Machine-learning estimates, not calculations

ML-r2SCAN+rVV10 gives YPt₂ (111) on SrMg₂N₂ (0001) (remark: this method failed a lab check: work of separation) a work of separation of 1.7 J/m².

ML-r2SCAN+rVV10 predicts that Pnnm Pd2B(101) on P63/mmc Al5C3N(0001) (remark: this method failed a lab check: work of separation) has a work of separation of 1.6 J/m².

ML-r2SCAN+rVV10 gives R-3m KLaO2(0001) on Pnma MoO3(100) a work of separation of 0.6 J/m².

ML-r2SCAN+rVV10 gives Fm-3m Au(110) on P6/mmm NdGa2(10-12) a work of separation of 2.9 J/m².

ML-r2SCAN+rVV10 gives Ta₂AlC (0001) on CoGa (110) a work of separation of 4.7 J/m².

ML-r2SCAN+rVV10 predicts that AuZn (100) on MgPd (110) has a work of separation of 2.4 J/m².

ML-r2SCAN+rVV10 predicts that cubic CdS (110) on Au₂O₃ (110) has a work of separation of 2.2 J/m².

ML-r2SCAN+rVV10 gives SrF₂ (110) on ThNiSn (110) a work of separation of 0.8 J/m².

ML-r2SCAN+rVV10 predicts that Mo (110) on Ag₃PS₄ (010) (remark: this method failed a lab check: work of separation) has a work of separation of 2.4 J/m².

ML-r2SCAN+rVV10 gives I4/mmm Hf3Te2(001) on Fm-3m AcH2(110) a work of separation of 0.9 J/m².

ML-r2SCAN+rVV10 predicts that PrHg (111) on MgO₂H₂ (0001) (remark: this method failed a lab check: work of separation) has a work of separation of 0.9 J/m².

ML-r2SCAN+rVV10 gives Re (0001) on a HfO₂ (001) (tetragonal zirconia type) substrate (remark: this method failed a lab check: a work of adhesion's change between two substrates) a work of separation of 1.8 J/m².

ML-r2SCAN+rVV10 gives In (001) on ZrSi₂ (001) a work of separation of 1.5 J/m².

ML-r2SCAN+rVV10 gives Fm-3m PaN(111) on R3m InSe(0001) (remark: this method failed a lab check: work of separation) a work of separation of 2.1 J/m².

ML-r2SCAN+rVV10 predicts that Be(0001) on LiTaO3(11−20) (lithium niobate structure) (remark: this method failed a lab check: a work of adhesion's change between two substrates) has a work of separation of 1.3 J/m².

ML-r2SCAN+rVV10 gives Nb₅Te₄ (110) on Ag₂F (101̄0) a work of separation of 1.1 J/m².